Within ML-HSE06, the MoV2O7(110) surface [P2_1] (from the bulk band edges) is found to have an ionization potential of 7.65 eV.
the LiAlSi2Mo2O12(100) surface [C2/c] (from the bulk band edges) was studied in ML-HSE06, where its ionization potential equals 9.17 eV.
Within ML-r2SCAN, the BeK2F4(010) surface [Pnma] (from the bulk band edges) is found to have an ionization potential of 8.49 eV.
Within ML-r²SCAN+rVV10, the Fe2Ge2As4Se2S3(001) surface [P-1] (from the bulk band edges) is found to have an ionization potential of 5.26 eV.
the V6Zn4Ca5O24(100) surface [I4_122] (from the bulk band edges) was studied in ML-r²SCAN+U, where its ionization potential equals 7.24 eV.
Within ML-HSE06, the Mo2GaNaO8(001) surface [C2/m] (from the bulk band edges) is found to have an ionization potential of 7.52 eV.
Within ML-HSE06, the SnBeAg2Te4(100) surface [I-4] (from the bulk band edges) is found to have an ionization potential of 5.34 eV.
the B4O3N2(010) surface [Fdd2] (from the bulk band edges) was studied in ML-HSE06, where its ionization potential equals 7.93 eV.